Machine-learning estimates, not calculations

film of ZrRu(111) [Pm-3m] on molybdenum disulfide (0001) [R3m] / estimated r2SCAN+rVV10 (remark: this method failed a lab check: work of separation) / ideal work of separation (W_sep): 1.81 J/m²
film of tungsten diselenide (0001) [P63/mmc] on boron(10-11) [R-3m] / estimated r2SCAN+rVV10 / ideal work of separation (W_sep): 0.76 J/m²